Surrogate-model predictions

Task: estimate the ML-estimated HSE result for Cd on Hf's site next to La on Hf's site in monoclinic HfO2 (P21/c).
Answer: E_bind (energy released on pairing) for (Cd_Hf–La_Hf)³⁻ from Cd_Hf²⁻ + La_Hf⁻ -0.19 eV

Q: What does ML-predicted r²SCAN give for the Nb–vacancy pair moving on the Ga sublattice in Ga₂O₃ (gallium(III) oxide) (C2/m) (β-phase, charge state -1)?
A: The migration barrier is 2.68 eV.

Q: What does ML-predicted HSE give for a nearest-neighbor Hf_Ge–K_Ge pair in rutile germania (P4₂/mnm)?
A: The E_bind (energy released on pairing) for (Hf_Ge–K_Ge)²⁻ from Hf_Ge⁰ + K_Ge²⁻ is 0.31 eV.

Q: What does ML-HSE give for a nearest-neighbor Mg_Ga–Naᵢ pair in zinc-blende gallium arsenide (F4̄3m)?
A: The E_bind (energy released on pairing) for (Mg_Ga–Naᵢ)⁰ from Mg_Ga⁻ + Naᵢ⁺ is 0.39 eV.

Task: estimate the ML-HSE result for a nearest-neighbor Be_Zr–Naᵢ pair in ordered Hf₀.₅Zr₀.₅O₂ (Pc) (ordered arrangement of the alloy atoms).
Answer: E_bind (energy released on pairing) for neutral defects 5.38 eV

Q: What does surrogate HSE give for Se on O's site next to interstitial Cu in α-Al2O3 (R-3c) (remark: shallow levels aren't counted)?
A: The (5+/4+) CTL above the VBM is 0.29 eV.

Q: What does ML-estimated HSE give for Al on B's site next to Zn on B's site in h-BN (P63/mmc)?
A: The E_bind (energy released on pairing) for EF at midgap is -0.05 eV.

Q: What does ML-HSE give for a nearest-neighbor S_Ge–Mnᵢ pair in diamond-cubic germanium (Fd3̄m)?
A: The E_bind (energy released on pairing) for (S_Ge–Mnᵢ)⁰ from S_Ge⁰ + Mnᵢ⁰ is 1.31 eV.

Task: estimate the surrogate HSE result for a nearest-neighbor Cu_Si–I_O pair in alpha-quartz silica (P3₂21) (remark: shallow levels aren't counted).
Answer: (0/-) CTL above the VBM 3.45 eV

Task: estimate the surrogate HSE result for a nearest-neighbor C_O–Oᵢ pair in monoclinic zirconium dioxide (P2₁/c) (remark: shallow levels aren't counted).
Answer: (4+/2+) CTL above the VBM 2.6 eV

Q: What does ML-r²SCAN give for the Fe–vacancy pair moving on the Si sublattice in NiSi (nickel monosilicide) (Pnma) (orthorhombic)?
A: The migration barrier is 1.77 eV.

Task: estimate the surrogate r²SCAN result for the Li–vacancy pair moving on the La sublattice in La₂O₃ (lanthana) (P3̄m1) (hexagonal, charge state -5).
Answer: migration barrier 1.14 eV

Q: What does ML-estimated HSE give for a nearest-neighbor Ge_Zn–Zn_Ga pair in InGaZnO₄ (IGZO) (P2/m) (ordered arrangement of the alloy atoms)?
A: The E_bind (energy released on pairing) for (Ge_Zn–Zn_Ga)⁺ from Ge_Zn²⁺ + Zn_Ga⁻ is 0.79 eV.

Q: What does estimated HSE give for a nearest-neighbor Cl_Sb–Y_Ga pair in zinc-blende gallium antimonide (F4̄3m) (remark: shallow levels aren't counted)?
A: The (+/0) CTL above the VBM is 0.36 eV.

Q: What does ML-r²SCAN give for interstitial vanadium diffusion in BeO (beryllium oxide) (P6₃mc) (wurtzite, charge state +2)?
A: The migration barrier is 2.05 eV.

Q: What does estimated HSE give for Si-site Be adjacent to Si-site vanadium in 4H-silicon carbide?
A: The E_bind (energy released on pairing) for (Be_Si–vanadium_Si)³⁻ from Be_Si²⁻ + vanadium_Si⁻ is -0.84 eV.

Task: estimate the ML-HSE result for B on In's site next to Mg on In's site in bixbyite In2O3 (Ia-3) (remark: shallow levels aren't counted).
Answer: (2+/+) CTL above the VBM 0.33 eV

Q: What does estimated HSE give for a nearest-neighbor In_Ga–V_N pair in wurtzite gallium nitride?
A: The E_bind (energy released on pairing) for (In_Ga–V_N)⁺ from In_Ga⁰ + V_N⁺ is 0.57 eV.

Task: estimate the surrogate HSE result for S on O's site next to interstitial vanadium (V, which isn't a vacancy) in cubic Y2O3 (Ia-3).
Answer: E_bind (energy released on pairing) for EF at the CBM 0.5 eV

Q: What does ML-HSE give for the complex formed by Si substituting for As and Br substituting for As in B3 AlAs (remark: shallow levels aren't counted)?
A: The (0/-) CTL below the CBM is 0.35 eV.

Task: estimate the estimated HSE result for a nearest-neighbor Sb_Si–W_Si pair in diamond cubic silicon (Fd3̄m) (remark: shallow levels aren't counted).
Answer: (3+/2+) CTL above the VBM 0.05 eV

Q: What does ML-estimated HSE give for a nearest-neighbor V_O–Cuᵢ pair in Si₂N₂O (disilicon dinitride oxide) (Cmc2₁)?
A: The E_bind (energy released on pairing) for neutral defects is 2.22 eV.

Q: What does ML-predicted HSE give for Sr on Sn's site next to Y on Sn's site in rutile SnO2 (P42/mnm)?
A: The E_bind (energy released on pairing) for (Sr_Sn–Y_Sn)⁰ from Sr_Sn⁰ + Y_Sn⁰ is 1.13 eV.

Task: estimate the ML-predicted HSE result for N on S's site next to Y on W's site in 2H-WS2 (P63/mmc).
Answer: E_bind (energy released on pairing) for EF at the VBM 0.78 eV